Predictions of a model fitted to DFT for possibly hypothetical materials (not calculations)

formula & space group & system & theory & remark & result \\
\hline
HfS$_{2}$ monolayer contacted by Ru(0001) & - & - & ML-r²SCAN+rVV10 & - & unrelaxed work of separation W$_{sep}$ 1.62 J/m2 \\
SrHCl bilayer & - & - & ML-r²SCAN+rVV10 & this method failed a lab check & interlayer separation energy 0.374 J/m2 \\
CuPd(110)/NiSi$_{2}$(110) interface & - & - & ML-r²SCAN+rVV10 & this method failed a lab check & work of separation (WoS) 3.53 J/m2 \\
Ba$_{8}$Rh$_{2}$Pt & No. 12 & (100) face & an ML model of the study of adsorption in HSE06+D4 (starting from r²SCAN's structures) & - & ΔE$_{ads}$(CO) at the HSE06-D4 level -1.55 eV \\
amorphous Hf–Ta–Si–O (15.2 at.% Hf, 9.5 at.% Ta, 7 at.% Si and 68.3 at.% O) & - & - & ML-r²SCAN+rVV10 & a learned potential made the glass & per-atom formation energy -3.31 eV per atom \\
interface of In$_{0.9375}$Ga$_{0.0625}$As$_{0.9375}$Sb$_{0.0625}$ with In$_{0.125}$Al$_{0.75}$Ga$_{0.125}$As$_{0.1875}$Sb$_{0.8125}$ on a (001) InAs substrate & - & - & ML-HSE06 + spin-orbit coupling & this method failed a lab check & band offset VBM(In$_{0.9375}$Ga$_{0.0625}$As$_{0.9375}$Sb$_{0.0625}$) − VBM(In$_{0.125}$Al$_{0.75}$Ga$_{0.125}$As$_{0.1875}$Sb$_{0.8125}$) -0.16 eV \\
Na$_{2}$B$_{2}$Se$_{7}$ & No. 15 & Se–B antisite pair, charge: 0 & ML-r²SCAN+rVV10 & - & antisite pair formation energy (nearby sites) 2.77 eV \\
Ba$_{5}$Sb$_{3}$Br$_{3}$F$_{10}$ & No. 140 & (001) face, from the bulk band edges & ML-r²SCAN+rVV10 & - & ionization potential (IP) 5.14 eV \\